{"formula": "Pt3Te4 (0001)/K2SiF6 (111) contact", "xc": "ML-r2SCAN+rVV10 with HSE06 band edges", "remark": "this method failed a lab check", "electron barrier height [eV]": 5.0}
{"formula": "BaScZrSbS6", "sg": "No. 7", "xc": "ML-HSEsol", "E_f [eV atom⁻¹]": -1.6}
{"formula": "ZnSc2Se4 spinel", "case": "Zn-on-Sc antisite", "xc": "ML-r2SCAN with HSE06 band edges", "remark": "further charges may be stable", "(0/-) acceptor level above the valence band [eV]": 0.1}
{"formula": "W2Fe21B6 (tungsten iron boride)", "sg": "No. 225", "case": "(110) surface", "xc": "ML-r²SCAN", "surface formation energy [J m⁻²]": 2.8}